Q: What does ML-r2SCAN meta-GGA give for amorphous Sr47Ba39Y14 oxide (remark: a learned potential made the glass)?
A: The static dielectric constant is 15.9.

Q: What does ML-r2SCAN meta-GGA give for melt-quenched amorphous (SiO2)0.788(Al2O3)0.115(La2O3)0.097 (remark: a learned potential made the glass)?
A: The static dielectric constant is 7.24.

Task: estimate the ML-r2SCAN meta-GGA result for amorphous Zn73Ga19W8 oxide (remark: a learned potential made the glass).
Answer: static dielectric constant 13.4

Task: estimate the ML-r2SCAN meta-GGA result for amorphous La41Ag35Ti19Nb5 oxide (remark: a learned potential made the glass).
Answer: static dielectric constant 22.7

Q: What does ML-r2SCAN meta-GGA give for amorphous Sn52W21Zn16Al11 oxide (remark: a learned potential made the glass)?
A: The static dielectric constant is 13.7.

Task: estimate the ML-r2SCAN meta-GGA result for melt-quenched amorphous (In2O3)0.504(GeO2)0.256(WO3)0.241 (remark: a learned potential made the glass).
Answer: static dielectric constant 14.8

Task: estimate the ML-r2SCAN meta-GGA result for amorphous Sn11W7Se82 (remark: a learned potential made the glass).
Answer: static dielectric constant 10.4

Q: What does ML-r2SCAN meta-GGA give for amorphous Sn47Zr31Zn15S7 oxide (remark: a learned potential made the glass)?
A: The static dielectric constant is 15.9.

Q: What does ML-r2SCAN meta-GGA give for amorphous Hf72Pb15Al13 oxide (remark: a learned potential made the glass)?
A: The static dielectric constant is 18.7.

Task: estimate the ML-r2SCAN meta-GGA result for melt-quenched amorphous Sb46Se54 (remark: a learned potential made the glass).
Answer: static dielectric constant 28.6

Q: What does ML-r2SCAN meta-GGA give for melt-quenched amorphous Ti0.75Zr0.25ON0.667 (remark: a learned potential made the glass)?
A: The static dielectric constant is 34.5.

Task: estimate the ML-r2SCAN meta-GGA result for melt-quenched amorphous Ti50N11H39 (density 1.426 g/cm³) (remark: a learned potential made the glass).
Answer: static dielectric constant 13.8

Task: estimate the ML-r2SCAN meta-GGA result for a-Ba59Sn8Si27Sb6 (remark: a learned potential made the glass).
Answer: static dielectric constant 18.3

Q: What does ML-r2SCAN meta-GGA give for amorphous Ti55Si26Bi19 oxide (remark: a learned potential made the glass)?
A: The static dielectric constant is 18.7.

Task: estimate the ML-r2SCAN meta-GGA result for melt-quenched amorphous Si0.64Al0.25Zr0.11O1.364N0.341 (remark: a learned potential made the glass).
Answer: static dielectric constant 7.03

Q: What does ML-r2SCAN meta-GGA give for melt-quenched amorphous (Al2O3)0.83(BaO)0.113(La2O3)0.057 (remark: a learned potential made the glass)?
A: The static dielectric constant is 9.8.

Q: What does ML-r2SCAN meta-GGA give for amorphous Ag74B21Sr5 oxide (remark: a learned potential made the glass)?
A: The static dielectric constant is 14.6.

Q: What does ML-r2SCAN meta-GGA give for melt-quenched amorphous (Ta2O5)0.481(ZrO2)0.444(SiO2)0.074 (remark: a learned potential made the glass)?
A: The static dielectric constant is 18.7.

Task: estimate the ML-r2SCAN meta-GGA result for melt-quenched amorphous (Al2O3)0.77(HfO2)0.177(CaO)0.053 (remark: a learned potential made the glass).
Answer: static dielectric constant 9.7

Task: estimate the ML-r2SCAN meta-GGA result for amorphous Ni53Mg47 oxide (remark: a learned potential made the glass).
Answer: static dielectric constant 11.3

Task: estimate the ML-r2SCAN meta-GGA result for melt-quenched amorphous (Bi2O3)0.25(SiO2)0.387(TiO2)0.362 (remark: a learned potential made the glass).
Answer: static dielectric constant 18.1

Q: What does ML-r2SCAN meta-GGA give for melt-quenched amorphous Si0.59Zr0.41O1.43N0.38 (remark: a learned potential made the glass)?
A: The static dielectric constant is 11.0.

Task: estimate the ML-r2SCAN meta-GGA result for melt-quenched amorphous (SiO2)0.698(ZrO2)0.243(B2O3)0.058 (remark: a learned potential made the glass).
Answer: static dielectric constant 5.95

Q: What does ML-r2SCAN meta-GGA give for melt-quenched amorphous (In2O3)0.709(SiO2)0.188(ZnO)0.103 (remark: a learned potential made the glass)?
A: The static dielectric constant is 14.8.